Machine-learning estimates, not calculations

rhombohedral Tl2O(0001)/orthorhombic AlGaN2(010) [wurtzite (10-10)] | ML-estimated r2SCAN+rVV10 | work of separation: 0.68 J/m²
CsCl-type YbIn(110)/cubic LaSn3(100) | ML-estimated r2SCAN+rVV10 | work of separation: 1.56 J/m²
cubic LiZn(111)/tetragonal Ba4As2O(001) | ML-estimated r2SCAN+rVV10 (remark: this method failed a lab check: work of separation) | work of separation: 0.93 J/m²
tetragonal MnGa(001)/orthorhombic CaZrO3(001) | ML-estimated r2SCAN+rVV10 (remark: this method failed a lab check: work of separation) | work of separation: 1.69 J/m²
orthorhombic ScGe(010)/monoclinic NbTe2(20-1) | ML-estimated r2SCAN+rVV10 | work of separation: 1.22 J/m²
P63/mmc Al5C3N(0001) on F-43m ZnTe(111)A | ML-estimated r2SCAN+rVV10 | work of separation: 0.39 J/m²
orthorhombic OsAs2(101)/cubic BaSnO3(100) | ML-estimated r2SCAN+rVV10 | work of separation: 1.43 J/m²
Cmcm NiB(110) on Fm-3m PbS(100) | ML-estimated r2SCAN+rVV10 (remark: this method failed a lab check: work of separation) | work of separation: 1.43 J/m²
hexagonal Hf(10-10)/α-CdP2(110) | ML-estimated r2SCAN+rVV10 (remark: this method failed a lab check: work of separation) | work of separation: 2.46 J/m²
hexagonal LiPd(10-10)/orthorhombic CaTi2O4(021) | ML-estimated r2SCAN+rVV10 | work of separation: 3.11 J/m²
Rh(001) on Ta2C(01−11) | ML-estimated r2SCAN+rVV10 (remark: this method has passed no lab check, and failed one on pairs that react) | work of separation: 5.08 J/m²
cubic DyH2(111)/TiSi2(001) (Fddd) | ML-estimated r2SCAN+rVV10 | work of separation: 2.14 J/m²
R-3m TlBiTe2(01-12) on I4/mmm Ca4As2O(101) | ML-estimated r2SCAN+rVV10 | work of separation: 0.87 J/m²
La(001) on Ti-ended Ti3SiC2(0001) (312 MAX structure) | ML-estimated r2SCAN+rVV10 (remark: this method has passed no lab check, and failed one on pairs that react) | work of separation: 2.43 J/m²
antifluorite Rh2P(110)/cubic Ir(100) | ML-estimated r2SCAN+rVV10 | work of separation: 4.6 J/m²
Fm-3m NdSb(100) on I4/mmm Pa(101) | ML-estimated r2SCAN+rVV10 | work of separation: 2 J/m²
cubic V3Ge(100)/monoclinic NbSb2(10-1) | ML-estimated r2SCAN+rVV10 | work of separation: 2.33 J/m²
fcc Pt(111)/bcc Na(110) | ML-estimated r2SCAN+rVV10 | work of separation: 2.13 J/m²
Fm-3m NiSi2(110) on P63/mmc Lu(10-10) | ML-estimated r2SCAN+rVV10 | work of separation: 2.97 J/m²
Fm-3m NaH(100) on I4/mmm Dy2O2Te(101) | ML-estimated r2SCAN+rVV10 | work of separation: 0.45 J/m²
Na(110) on Pd2Si(0001) | ML-estimated r2SCAN+rVV10 (remark: this method has passed no lab check, and failed one on pairs that react) | work of separation: 1.49 J/m²
hexagonal LiO(0001)/hexagonal GaN(10-10) | ML-estimated r2SCAN+rVV10 | work of separation: 1.36 J/m²
monoclinic In2Ge2O7(010)/hexagonal BN(0001) | ML-estimated r2SCAN+rVV10 | work of separation: 0.43 J/m²
cubic MgAg(110)/hexagonal PrBr3(11-20) | ML-estimated r2SCAN+rVV10 (remark: this method failed a lab check: work of separation) | work of separation: 0.36 J/m²